Output of a DFT surrogate (not simulated directly).

At the ML-r²SCAN level, Ta<sub>4</sub>B<sub>4</sub>N<sub>3</sub> [R-3m, no. 166] shows a B<sub>0</sub> of 337 GPa. According to an ML model of a learned potential, amorphous Si71Ta22Al7 oxynitride with 17% N has a ρ of 3.57 g/cm³. According to ML-r2SCAN+rVV10 with HSE06 band edges, a TiSi(110) contact to TlAsS<sub>2</sub>(001) (remark: this method failed a lab check) has an n-SBH of 0.94 eV. According to ML-r²SCAN, the (10-11) surface of Zr2AgN [P63/mmc] has a workfunction of 3.60 eV. At the ML-r2SCAN+rVV10 level, Si<sub>0.61</sub>Y<sub>0.31</sub>Sr<sub>0.08</sub>O<sub>1.76</sub> glass (remark: a learned potential made the glass) shows a formation energy of -3.29 eV per atom. According to an ML model of a dielectric-dependent hybrid + spin-orbit coupling, the junction between BaHf<sub>0.5</sub>Sn<sub>0.5</sub>O<sub>3</sub> and CaHfO<sub>3</sub>, strained to LaInO<sub>3</sub> (001) (remark: this method failed a lab check) has a conduction band offset of the second layer with respect to the first layer of -0.01 eV. At the ML-r2SCAN+U level, MnAl<sub>2</sub>As<sub>2</sub>P<sub>6</sub>O<sub>24</sub> [R-3, no. 148] (remark: without LO-TO splitting) shows a highest optical phonon frequency at Γ of 1275 cm⁻¹. According to ML-r²SCAN, the neutral rhodium vacancy in Rh<sub>2</sub>BaSb<sub>2</sub> [Pnma, no. 62] (under rhodium-rich conditions) has a ΔE<sub>f</sub> of 0.77 eV.